Mo3Si/β-Ga2O3(100) interface
functional: ML-r²SCAN with HSE06 band edges
remark: this method failed a lab check
electron barrier: 0.36 eV

Ta2C/Cd2SeTe(110) interface
functional: ML-r²SCAN with HSE06 band edges
remark: this method failed a lab check
electron barrier: -0.41 eV

TiAl3/BeTe(110) interface
functional: ML-r²SCAN with HSE06 band edges
remark: this method failed a lab check
electron barrier: 1.56 eV

CuGa2/AlGaSb2(001) interface
functional: ML-r²SCAN with HSE06 band edges
remark: this method failed a lab check
electron barrier: 0.55 eV

Ni3Sn4/SiGe(110) interface
functional: ML-r²SCAN with HSE06 band edges
remark: this method failed a lab check
electron barrier: 0.76 eV

LaRh2/GaN(10-10) interface
functional: ML-r²SCAN with HSE06 band edges
remark: this method failed a lab check
electron barrier: 1.43 eV

HfRh/InP(001) interface
functional: ML-r²SCAN with HSE06 band edges
remark: this method failed a lab check
electron barrier: 0.27 eV

PdCu3/c-BN(001) interface
functional: ML-r²SCAN with HSE06 band edges
remark: this method failed a lab check
electron barrier: 3.55 eV

Ni2Si/SiGe(110) interface
functional: ML-r²SCAN with HSE06 band edges
remark: this method failed a lab check
electron barrier: 0.64 eV

LaPd3 on InAs(001)
functional: ML-r²SCAN with HSE06 band edges
remark: this method failed a lab check
electron barrier: -0.54 eV

NbPd3/AlGaAs2(001) interface
functional: ML-r²SCAN with HSE06 band edges
remark: this method failed a lab check
electron barrier: 0.92 eV

PdCoO2 on 4H-SiC(000-1)
functional: ML-r²SCAN with HSE06 band edges
remark: this method failed a lab check
electron barrier: 1.76 eV

Cu2Sb/GaN(0001) interface
functional: ML-r²SCAN with HSE06 band edges
remark: this method failed a lab check
electron barrier: 0.82 eV

Ta2AlC on ZnO(000-1)
functional: ML-r²SCAN with HSE06 band edges
remark: this method failed a lab check
electron barrier: 0.06 eV

CoSi/AlGaN2(10-10) interface
functional: ML-r²SCAN with HSE06 band edges
remark: this method failed a lab check
electron barrier: 1.64 eV

Mo3Ge/GaAs(001) interface
functional: ML-r²SCAN with HSE06 band edges
remark: this method failed a lab check
electron barrier: 0.63 eV

RhPb2 on SiGe(110)
functional: ML-r²SCAN with HSE06 band edges
remark: this method failed a lab check
electron barrier: 0.76 eV

ZrRh3/Si(111) interface, with interfacial Zr
functional: ML-r²SCAN with HSE06 band edges
remark: this method failed a lab check
electron barrier: 0.53 eV

CoZn13/InAlAs2(001) interface
functional: ML-r²SCAN with HSE06 band edges
remark: this method failed a lab check
electron barrier: 0.59 eV

PtGe2/SiGe(001) interface
functional: ML-r²SCAN with HSE06 band edges
remark: this method failed a lab check
electron barrier: 0.87 eV

Be/SiGe(001) interface
functional: ML-r²SCAN with HSE06 band edges
remark: this method failed a lab check
electron barrier: 0.66 eV

Sc3CoC4/diamond(111) interface
functional: ML-r²SCAN with HSE06 band edges
remark: this method failed a lab check
electron barrier: 4.23 eV

ErZn12/Si(001) interface
functional: ML-r²SCAN with HSE06 band edges
remark: this method failed a lab check; 4f levels left out
electron barrier: 0.34 eV

Re/Si(111) interface, with interfacial Se
functional: ML-r²SCAN with HSE06 band edges
remark: this method failed a lab check
electron barrier: 0.41 eV

V3Pt/ZnO(0001) interface
functional: ML-r²SCAN with HSE06 band edges
remark: this method failed a lab check
electron barrier: -0.75 eV

NbPt2/InGaAs2(001) interface
functional: ML-r²SCAN with HSE06 band edges
remark: this method failed a lab check
electron barrier: -0.01 eV

TaMoN/ZnO(0001) interface
functional: ML-r²SCAN with HSE06 band edges
remark: this method failed a lab check
electron barrier: -0.62 eV

CaPb3/Si(001) interface, with interfacial Al
functional: ML-r²SCAN with HSE06 band edges
remark: this method failed a lab check
electron barrier: 0.39 eV

TiPt3 on Ge(001)
functional: ML-r²SCAN with HSE06 band edges
remark: this method failed a lab check
electron barrier: 0.59 eV

NbNi3/GaN(000-1) interface
functional: ML-r²SCAN with HSE06 band edges
remark: this method failed a lab check
electron barrier: 1.03 eV

VPt/β-Ga2O3(-201) interface
functional: ML-r²SCAN with HSE06 band edges
remark: this method failed a lab check
electron barrier: -0.04 eV

VNi2/AlN(0001) interface
functional: ML-r²SCAN with HSE06 band edges
remark: this method failed a lab check
electron barrier: 2.93 eV